Estimates for ideal, clean interfaces

orthorhombic YAlO3(110)/rosiaite-type PbSb2O6(11-20) / ML-predicted r2SCAN+rVV10 / work of separation 2.58 J m-2
D0a TaNi3(010)/cementite-type Cr3C(010) / ML-predicted r2SCAN+rVV10 / work of separation 6.01 J m-2
WC-type MoP(10-11)/tetragonal Ta2Si(112) / ML-predicted r2SCAN+rVV10 / work of separation 4.41 J m-2
I4/mmm HfH2(101) on Pm-3m ThRh3(100) / ML-predicted r2SCAN+rVV10 / work of separation 4.53 J m-2
cubic Co2MnSi(110)/orthorhombic SrSnO3(001) / ML-predicted r2SCAN+rVV10 (remark: this method failed a lab check: work of separation) / work of separation 2.05 J m-2
fcc Au(100)/orthorhombic CaCl2(010) / ML-predicted r2SCAN+rVV10 (remark: this method failed a lab check: work of separation) / work of separation 0.45 J m-2
tetragonal FePt(101)/orthorhombic TaVO5(100) / ML-predicted r2SCAN+rVV10 (remark: this method failed a lab check: work of separation) / work of separation 0.57 J m-2
tetragonal W2B(001)/bcc K(100) / ML-predicted r2SCAN+rVV10 / work of separation 1.18 J m-2
P6/mmm BaAg5(11-21) on R-3 ZnPtF6(01-12) / ML-predicted r2SCAN+rVV10 (remark: this method failed a lab check: work of separation) / work of separation 2.19 J m-2
Pm-3m YPd3(100) on Fm-3m NaI(100) / ML-predicted r2SCAN+rVV10 (remark: this method failed a lab check: work of separation) / work of separation 0.81 J m-2
rhombohedral AgScO2(01-12)/cubic SnF3(100) / ML-predicted r2SCAN+rVV10 / work of separation 0.93 J m-2
orthorhombic Pd7Se4(010)/hexagonal CdSe(10-10) / ML-predicted r2SCAN+rVV10 (remark: this method failed a lab check: work of separation) / work of separation 1.03 J m-2
hexagonal YB2(10-10)/hexagonal Sc5Si3(0001) / ML-predicted r2SCAN+rVV10 / work of separation 4.59 J m-2
orthorhombic Mo2C(010)/α-AlAsO4(01-12) / ML-predicted r2SCAN+rVV10 (remark: this method failed a lab check: work of separation) / work of separation 2.58 J m-2
fcc Ni(100)/monoclinic ScTaO4(010) / ML-predicted r2SCAN+rVV10 (remark: this method failed a lab check: work of separation) / work of separation 1.53 J m-2
body-centered tetragonal In(110)/tetragonal Mo2B(211) / ML-predicted r2SCAN+rVV10 / work of separation 2.6 J m-2
Pd(111)/VSi2(11−21) (C40 type) / ML-predicted r2SCAN+rVV10 (remark: this method has passed no lab check, and failed one on pairs that react) / work of separation 4.37 J m-2
NaTl-type LiGa(100)/tetragonal Sn(100) / ML-predicted r2SCAN+rVV10 / work of separation 1.26 J m-2
rhombohedral Sb2Te2Se(0001)/cubic Rb2Se(111) / ML-predicted r2SCAN+rVV10 / work of separation 0.21 J m-2
L21 Co2FeAl(110)/cubic YB6(110) / ML-predicted r2SCAN+rVV10 / work of separation 3.54 J m-2
CrB-type NiB(111)/B2 PrMg(100) / ML-predicted r2SCAN+rVV10 / work of separation 2.9 J m-2
orthorhombic SrHfO3(001)/rhombohedral RbTmO2(0001) / ML-predicted r2SCAN+rVV10 / work of separation 0.28 J m-2
hexagonal Mg(10-11)/cubic Xe(110) / ML-predicted r2SCAN+rVV10 (remark: this method failed a lab check: work of separation) / work of separation 0.14 J m-2
Fm-3m Co2FeAl(110) on Pm-3m BaSnO3(100) / ML-predicted r2SCAN+rVV10 (remark: this method failed a lab check: work of separation) / work of separation 2.05 J m-2